ML-DFT-r2SCAN gives the (001) face of orthorhombic Li2CrO4 (lithium chromate) (space group Pnma) (from the bulk band edges) an IP of 7.39 eV. ML-DFT-r2SCAN predicts that the triclinic Rb2Si4AgC4N7O3 (010) surface (space group P-1) (from the bulk band edges) has an IP of 5.19 eV. ML-DFT-HSE06 gives the tetragonal PbZr2TiO8 (110) surface (space group I-42m) (from the bulk band edges) an IP of 8.05 eV. ML-DFT-r2SCAN gives the (100) surface of Cs2SeO4 (space group Pnma) (from the bulk band edges) an IP of 6.04 eV.